Approximate values from a learned model for possibly hypothetical materials (not calculations):

non-crystalline Sb32As14Se54
functional: ML-r2SCAN+rVV10
remark: a learned potential made the glass
formation energy per atom: -0.13 eV/atom